Neural-network predictions for possibly hypothetical materials (not first-principles results):

At the ML-r²SCAN level, the Ni–Nb antisite pair in cubic Nb4Ni2N in Fd-3m (charge: 0) shows a swap energy ΔE_swap for two nearby atoms of 2.03 eV. According to ML-r²SCAN, the Ga–Si antisite pair in trigonal Ra3Ga3SbSi2O14 in P321 (charge: 0) has a swap energy ΔE_swap for two nearby atoms of 0.97 eV. At the ML-r²SCAN level, the Na–Sr antisite pair in monoclinic NaSr4SiS4 in C2 (charge: 0) shows a swap energy ΔE_swap for two nearby atoms of 0.43 eV. At the ML-r²SCAN level, the Mn–Y antisite pair in hexagonal Y4MnOSe6 in P63mc (charge: 0) shows a swap energy ΔE_swap for two nearby atoms of 1.48 eV. At the ML-r²SCAN level, Nb and Mo on each other's sites in Mo3Nb2C in P4132 (charge: 0) shows a swap energy ΔE_swap for two nearby atoms of 0.51 eV. At the ML-r2SCAN+rVV10 level, the As–Tl antisite pair in cubic Tl8As7P in F-43m (charge: 0) shows a swap energy ΔE_swap for two nearby atoms of 1.28 eV. According to ML-r²SCAN, the Au–Zr antisite pair in tetragonal Tb2Au2Zr in P4/mbm (charge: 0) has a swap energy ΔE_swap for two nearby atoms of 1.33 eV. According to ML-r²SCAN, the C–Ta antisite pair in cubic Ta3Co3C in Fd-3m (charge: 0) has a swap energy ΔE_swap for two nearby atoms of 7.69 eV. According to ML-r²SCAN, Ga and Sn on each other's sites in Ga2Sn3 in P63/mmc (charge: 0) has a swap energy ΔE_swap for two nearby atoms of 0.20 eV. According to ML-r²SCAN, Mg and Pt on each other's sites in MgPt5P in P4/mmm (charge: 0) has a swap energy ΔE_swap for two nearby atoms of 2.33 eV. At the ML-r²SCAN level, the Y–Fe antisite pair in hexagonal Y6FeGa2 in P-62m (charge: 0) shows a swap energy ΔE_swap for two nearby atoms of 1.88 eV. According to ML-r²SCAN, Er and Sc on each other's sites in ErScO3 in Pnma (charge: 0) has a swap energy ΔE_swap for two nearby atoms of 1.25 eV. According to ML-r²SCAN, the Pu–Na antisite pair in orthorhombic Na3PuO4 in Cmmm (charge: 0) has a swap energy ΔE_swap for two nearby atoms of 1.70 eV. At the ML-r²SCAN level, the As–Pt antisite pair in tetragonal UPt2As2 in P4/nmm (charge: 0) shows a swap energy ΔE_swap for two nearby atoms of 1.52 eV. According to ML-r²SCAN, the Ga–Cu antisite pair in orthorhombic Cu5Ga6 in Immm (charge: 0) has a swap energy ΔE_swap for two nearby atoms of 0.39 eV. According to ML-r²SCAN, the Ti–Cr antisite pair in rhombohedral CrTi15S32 in R-3m (charge: 0) has a swap energy ΔE_swap for two nearby atoms of 0.10 eV.